However they are worded, all statements below give machine-learned estimates of the named method's results, not calculations or measurements. Some random noise has been added.

ML-predicted HSE06 incremental interstitial binding energy for germanium containing an extra O atom between lattice sites attached to a vacancy decorated with one Be on adjacent substitutional sites (remark: all defects neutral): 2.71 eV.
ML-predicted HSE06 pair stabilization energy (energy saved by combining two neutral defects into a neutral complex) for a single W interstitial directly beside one Y atom in place of a host Zr atom in HfZrO4 (Pc): 4.57 eV.
ML-predicted HSE06 puts the pair binding energy for substitutional H on the Ge site in the first coordination shell of Sc substituting for Si in SiGe (F-43m) (remark: all defects neutral) at 3.04 eV.
Modelling substitutional Sb on the O site and substitutional As on the Ce site side by side in CeO2 (remark: all defects neutral) with ML-predicted HSE06, one finds that the defect-pair binding energy is 5.3 eV.
This section concerns the vanadium interstitial at the buried interface of amorphous Zn0.7Zr0.3O1.3-covered Si(001) (remark: an idealized interface; a learned potential made the glass), whose interface segregation energy in ML-predicted r2SCAN is -0.07 eV.
Going by ML-predicted r2SCAN, the relaxed adhesion energy (work per area to split the interface, minimized over which surface keeps the impurity) for VSi-ended A15-type V3Si(001) coated with Ti(0001), with Cl at 3.7 atoms per nm² at the boundary (remark: not checked against measurements) should be 2.33 J/m².
In the ML-predicted r2SCAN description of the NiSi2 (fluorite type)/SiGe(110) heterointerface hosting S on a host lattice site (remark: an idealized interface), the segregation energy (negative when the best interface site is more stable than a site inside the semiconductor) is -1.3 eV.
Here the bulk-to-interface transfer energy (dopant energy at the best interface site minus that in the semiconductor) for Sb occupying one Si site at the interface of Si(111) with an overlayer of YCu2 (relaxed from COD 2310298) (remark: an idealized interface) is given by ML-predicted r2SCAN as about -1.32 eV.
The ML-predicted HSE06 prediction for the binding energy of an interstitial Hf atom as a nearest neighbour of one Pd atom in place of a host Ge atom in SiGe (remark: all defects neutral) is about 2.1 eV.
For the amorphous HfO1.22N0.52/SiGe(001) interface with Ti at an interstitial site (remark: an idealized interface; a learned potential made the glass), the best-site segregation energy (interface minus semiconductor interior) expected from ML-predicted r2SCAN is about -2.82 eV.
The ML-predicted r2SCAN number for the work of separation of the Al(001)/Mg-ended KMgF3(001) (cubic perovskite structure) interface after the addition of 8.9 atoms/nm² of O (remark: not checked against measurements) is about 0.8 J/m².
The table lists the ML-predicted HSE06 defect-defect binding energy for an extra Nb atom between lattice sites directly beside an extra Hf atom between lattice sites in GaAs (remark: all defects neutral) as about 1.5 eV.
